Rough figures, taken from calculations and perturbed at random

w-AlN, Ga occupying one Al site and Ca on the Al sublattice side by side / approximate HSE06 / E(0/-1) − E_VBM: 0.8 eV
rock-salt MgO, nearest-neighbour pair of the F-on-O substitution and N at a site normally held by O / approximate HSE06 / transition level below conduction band (+2/+1): 5.54 eV
diamond, -2 state of Ga_C bound to a nearest-neighbour C vacancy, unpaired electrons: 1 / approximate r2SCAN (remark: r2SCAN's barrier changed by -0.39 eV from the smaller supercell to the larger, so it may not be converged in the cell's size) / migration enthalpy (in all three dimensions): 8.24 eV
hexagonal La2O3, one Ge atom in place of a host La atom next to N at a site normally held by O / approximate HSE06 / binding energy (positive if they attract) (Ge_La(+1) + N_O(-1) → Ge_La–N_O(0)): 0.87 eV
B4 ZnO, Sn on Zn's site next to a vacancy of O / approximate HSE06 (remark: Sn_Zn–v_O(+4) may not be converged) / ε(+4/+2) − E_V: 0.93 eV
monoclinic HfO2 [P21/c], Ba_Hf-Y_Hf complex / approximate HSE06 (remark: Ba_Hf–Y_Hf(-1) has rearranged away from the named sites; the host may rearrange around Ba_Hf–Y_Hf(-1)) / transition level above valence band (-1/-3): 2 eV
θ-Al2O3 [C2/m], Hf_Al-Si_Al pair / approximate HSE06 / ε(-1/-2) above the valence band maximum: 6.7 eV
monoclinic ZrO2 [P21/c], complex of Al substituting for Zr and Sc replacing a Zr atom / approximate HSE06 / binding energy associated with Al_Zr(-1) + Sc_Zr(-1) → Al_Zr–Sc_Zr(-2): 0.13 eV
4H-SiC, vacant C site paired with Ti on the Si sublattice at nearest-neighbour distance / approximate HSE06 / neutral-state association energy: 2.56 eV
α-quartz SiO2, single N atom replacing O in the first coordination shell of N on the O sublattice / approximate HSE06 (remark: the host may rearrange around N_O–N_O(+2)) / transition level above valence band (+2/+1): 0.71 eV
bulk 2H-WS2, Mo_W-N_S complex / approximate HSE06 / complex binding energy with E_F at the conduction band's bottom: -0.15 eV
BN, 0 state of He on interstitial sites, hexagonal / approximate r2SCAN / long-range migration barrier (within the (0 0 1) plane): 0.45 eV
β-Ga2O3, Ge on Ga's site next to a vacancy of O / approximate HSE06 (remark: Ge_Ga–v_O(+3) has rearranged away from the named sites) / binding energy of the +3 complex: -0.65 eV
rutile SnO2, In on the Sn site next to an In_Sn substitution / approximate HSE06 / charge-conserving binding energy for In_Sn(0) + In_Sn(+1) → In_Sn–In_Sn(+1): 0.32 eV
β-Si3N4 [P63/m], P_Si-V_Si complex / approximate HSE06 (remark: P_Si–v_Si(-5) may not be converged; P_Si–v_Si can rearrange into a lower defect) / depth of the -3/-5 level below the CBM: -0.08 eV
bixbyite In2O3 [Ia-3], C atom occupying an O site next to W on the In site / approximate HSE06 (remark: C_O–W_In(+6) has rearranged away from the named sites; the host may rearrange around C_O–W_In(+6); C_O–W_In(+6) may not be converged; C_O–W_In(+5) has rearranged away from the named sites; the host may rearrange around C_O–W_In(+5); C_O–W_In(+5) may not be converged; a level of C_O–W_In may be missing) / ε(+6/+5) above the valence band maximum: 0.93 eV
cubic Sc2O3 [Ia-3], complex of silicon substituting for scandium and interstitial hydrogen / approximate HSE06 / binding energy (positive if they attract) (Si_Sc(+1) + H_i(-1) → Si_Sc–H_i(0)): 0 eV
ZnTe, Li on Zn moving with a neighbouring V_Zn carrying total charge -3, zinc-blende / approximate HSE06 (remark: The guest and the vacancy have formal charges of one sign, so they may repel, and be kept together only by the definition) / migration barrier (in all three dimensions): 0.83 eV
rutile TiO2 [P42/mnm], first-neighbour pair formed by the H interstitial and Al substituting for Ti / approximate HSE06 (remark: sensitive to the host's soft mode) / binding energy of the +1 complex: 0.4 eV
HfZrO4 [Pc], Sc on Hf's site next to a vacancy of O, an ordered alloy / approximate HSE06 / -1/-2 thermodynamic level below the CBM: 0.21 eV
GaSb [F-43m], H interstitial in charge state +1, zinc-blende / approximate r2SCAN / migration barrier (in all three dimensions): 0.75 eV
hexagonal GaN, Cd on Ga's site next to a vacancy of Ga / approximate HSE06 (remark: Cd_Ga–v_Ga(-4) may not be converged; Cd_Ga–v_Ga can rearrange into a lower defect) / binding energy of the complex formed via Cd_Ga(-1) + v_Ga(-3) → Cd_Ga–v_Ga(-4): -1.48 eV
sinoite (Si2N2O), C occupying one N site in the first coordination shell of the B-on-Si substitution / approximate HSE06 (remark: B_Si–C_N can rearrange into a lower defect) / binding energy (positive if they attract) (between neutral defects): 0.85 eV
zinc-blende GaAs, first-neighbour pair formed by Mg at a site normally held by Ga and Mg on the Ga sublattice / approximate HSE06 / pair binding energy for a Fermi level at the valence band's top: -0.42 eV
silicon, Pt_Si substitutional defect in the first coordination shell of the Na_i defect / approximate HSE06 / E_B (neutral): 1.08 eV
Y3Al5O12 [Ia-3d], Ta migration by the interstitial mechanism, garnet, charge +5 / approximate HSE06 (remark: In r2SCAN a form with the displaced host atom further from the guest, or the host further rearranged, lies up to 0.5 eV below the lowest compact form) / migration barrier (in all three dimensions): 1.93 eV
zinc-blende ZnS [F-43m], Ag on Zn's site next to Na on Zn's site / approximate HSE06 / ε(-1/-2) referenced to the valence band edge: 0.74 eV
cubic Y2O3 [Ia-3], germanium at an yttrium site paired with hafnium replacing an yttrium atom / approximate HSE06 / association energy for Ge_Y(+1) + Hf_Y(+1) → Ge_Y–Hf_Y(+2): 0.07 eV
diamond-cubic Ge [Fd-3m], S on Ge's site next to Si on Ge's site / approximate HSE06 (remark: at or just beyond a band edge in HSE06) / energy of the 0/-1 transition above the valence band top: 1.28 eV
hafnon, HfSiO4, nearest-neighbor pair of yttrium on the hafnium site and aluminum at a silicon site / approximate HSE06 / E_B (neutral): 0.16 eV
CaF2 [Fm-3m], interstitial Br diffusion, fluorite-type, charge +1 / approximate r2SCAN / kinetic barrier to long-range diffusion (in all three dimensions): 1.7 eV
Pt [Fm-3m], W_Pt-V_Pt pair, fcc / approximate r2SCAN / migration barrier (in all three dimensions): 2.95 eV